The following values are all machine-learning estimates of the named functional's results, rather than calculations or measurements. Some random noise has been added.

Using ML-estimated HSE06, we find that the binding energy (positive if they attract) (between neutral defects) for Nb on Ge's site next to S on Ge's site in diamond-cubic Ge (Fd-3m) is 1.58 eV.
The short answer is that the ML-estimated HSE06 Eb (isolated defects minus complex) for neutral pair from neutral constituents for Se on Ge's site next to interstitial Nb in diamond-cubic Ge (Fd-3m) is 1.4 eV.
With exchange and correlation described by ML-estimated HSE06, the Eb (neutral defects, energy cost of separating the pair) for the Al–Ga complex (Al_i–Ga_Ge) in zinc-blende SiGe (F-43m, no. 216, alloy in an ordered configuration) is about 1.8 eV.
In the case of an Au<sub>Si</sub>-Cu<sub>Si</sub> pair in zinc-blende Si<sub>0.5</sub>Ge<sub>0.5</sub> (ordered alloy), the binding energy (positive if they attract) (between neutral defects) from ML-estimated HSE06 is about 0.5 eV.
ML-estimated HSE06 | a defect pair of substitutional fluorine and substitutional gallium in diamond cubic Si (#227) | binding energy of the complex (energy cost of separating the pair) for neutral pair from neutral constituents | 1.7 eV
The table lists the ML-estimated HSE06 binding energy (positive if they attract) (between neutral defects) for H on Si's site next to interstitial Ni in diamond cubic Si (Fd-3m) as about 3.1 eV.
For diamond-cubic germanium (Fd-3m) containing one Mo atom in an interstitial position attached to a complex of one vacancy and four Te on adjoining lattice sites, the ML-estimated HSE06 sequential binding energy (energy with which the preformed neutral cluster holds one further neutral interstitial) is 1.0 eV.
The E_bind (neutral pair from neutral constituents, energy released on pairing) obtained with ML-estimated HSE06 for a defect pair of a palladium interstitial and substitutional bismuth on the silicon site in zinc-blende SiGe (chemically ordered alloy) is 0.30 eV.
